At the ML-r²SCAN+rVV10 level, N20H5F5 (P-1) shows a hole effective mass mp* of 6.9 m0.
At the ML-r²SCAN+rVV10 level, Cd3Cl20Li2Na4Zr2 (Pmc2_1) shows a hole effective mass mp* of 6.2 m0.
At the ML-r2SCAN meta-GGA level, Ag2PaSe10SiTm3 (P2_1/m) shows a hole effective mass mp* of 1.12 m0.
According to ML-r²SCAN+rVV10, HfO4Zn2 (C2/m) has a hole effective mass mp* of 1.70 m0.
According to ML-r2SCAN meta-GGA, ClInNa2O5Tm2 (P2_1/c) has a hole effective mass mp* of 3.09 m0.
At the ML-r2SCAN meta-GGA level, La2LiLu2MgO10V (P2_1/c) shows a hole effective mass mp* of 3.9 m0.
According to ML-r²SCAN+rVV10, GeO (Pnma) has a hole effective mass mp* of 0.91 m0.
At the ML-r2SCAN meta-GGA level, BaTi(PO4)2 (C2/m) shows a hole effective mass mp* of 3.17 m0.
According to ML-r²SCAN+U+rVV10, C6H12K2SnN8O16 (P-1) has a hole effective mass mp* of 15.1 m0.
At the ML-r²SCAN+rVV10 level, C12H15ClO3S (C2) shows a hole effective mass mp* of 10.1 m0.
At the ML-r²SCAN, averaged at 300 K, over all directions level, O12Sb2W3 (P-3m1) shows an avg. mh* of 2.47 m0.
At the ML-r²SCAN+rVV10 level, Li2SnO3 (C2/m) shows a hole effective mass mp* of 2.82 m0.
According to ML-r²SCAN+rVV10, LiPu2H2Br7 (R-3) has a hole effective mass mp* of 22.7 m0.
According to ML-r²SCAN+U, Sr6Nb2Fe13Co2O29 (Aea2) has a hole effective mass mp* of 11.5 m0.
According to ML-r2SCAN meta-GGA, Ba5FO12V3 (P312) has a hole effective mass mp* of 12.5 m0.
At the ML-r²SCAN+rVV10 level, C24H28Ca2 (P-1) shows a hole effective mass mp* of 5.0 m0.
At the ML-r²SCAN+rVV10 level, CdCl5CsK2 (I4/mcm) shows a hole effective mass mp* of 3.9 m0.
According to ML-r²SCAN+rVV10, Bi2CsKMg2 (P4mm) has a hole effective mass mp* of 0.51 m0.
According to ML-r²SCAN+rVV10, Rb3Sc3TiSe8 (R-3m) has a hole effective mass mp* of 0.48 m0.
According to ML-r2SCAN meta-GGA, Al2Ca4O12PuW (P-1) has a hole effective mass mp* of 8.2 m0.
At the ML-r²SCAN+U level, PtTiSF6 (C2221) shows a hole effective mass mp* of 5.2 m0.
At the ML-r²SCAN+U level, CuMg2O6Sb (P2_1/m) shows a hole effective mass mp* of 3.20 m0.
According to ML-r²SCAN+rVV10, BrISe2Ta (P-1) has a hole effective mass mp* of 2.20 m0.
According to ML-r²SCAN+rVV10, AgCl6Np (C2/m) has a hole effective mass mp* of 2.05 m0.